Surrogate-model predictions

hexagonal La₂O₃ [No. 164], Niᵢ-Beᵢ associate
functional: estimated HSE06
binding energy (positive if they attract) (Be_i(+2) + Ni_i(+1) → Be_i–Ni_i(+3)): -0.15 eV

3C-SiC [No. 216], V_{C}-Sc_{C} associate
functional: surrogate HSE06
binding energy (positive if they attract) (Sc_C(+1) + v_C(+2) → Sc_C–v_C(+3)): 1.14 eV

zinc-blende GaAs, N_{As}-Ge_{Ga} associate
functional: ML-HSE06
binding energy (positive if they attract) (Ge_Ga(+1) + N_As(0) → Ge_Ga–N_As(+1)): -0.2 eV

molybdenite (MoS₂) [No. 194], Be_{Mo}-As_{Mo} associate
functional: surrogate HSE06
binding energy (positive if they attract) (As_Mo(0) + Be_Mo(0) → As_Mo–Be_Mo(0)): 0.72 eV

α-Al₂O₃ [No. 167], Cuᵢ-Be_{Al} associate
functional: ML-HSE06
remark: shallow levels aren't counted
transition level above valence band (+2/+1): 1.18 eV

HfO₂ [No. 29], Niᵢ-Hᵢ associate
functional: ML-HSE06
binding energy (positive if they attract) (H_i(-1) + Ni_i(0) → H_i–Ni_i(-1)): 0.47 eV

rutile SnO₂, V_{O}-Si_{Sn} associate
functional: ML-HSE06
binding energy (positive if they attract) (Fermi level at mid-gap): 0.85 eV

wurtzite AlN [No. 186], Mnᵢ-O_{N} associate
functional: ML-predicted HSE06
remark: shallow levels aren't counted
transition level above valence band (+2/+1): 2.38 eV

β-Si3N4 [P63/m], Mn on Si's site next to Zr on Si's site
functional: ML-HSE06
remark: shallow levels aren't counted
transition level above valence band (-1/-2): 3.3 eV

rutile TiO₂ [No. 136], Mn_{Ti}-Cu_{Ti} associate
functional: surrogate HSE06
remark: shallow levels aren't counted
transition level above valence band (-2/-3): 1.93 eV

wurtzite BeO [No. 186], Fe interstitial migration, charge state +1
functional: estimated HSE06
migration barrier: 0.77 eV

Y2O3 [Ia-3], Ti migration by the interstitial mechanism, bixbyite, charge 0
functional: ML-HSE06
migration barrier: 1.6 eV